Ti5Te4 deposited on GaP (110) by ML-r2SCAN → interface energy per unit area 0.36 J m⁻²
ScCu2Ga deposited on β-Ga2O3 (001) by ML-r2SCAN → interface energy per unit area -1.23 J m⁻²
RhPb2 deposited on Ge (111) by ML-r2SCAN → interface energy per unit area 0.33 J m⁻²
Zr2Rh deposited on 6H-SiC (0001) by ML-r2SCAN → interface energy per unit area 0.81 J m⁻²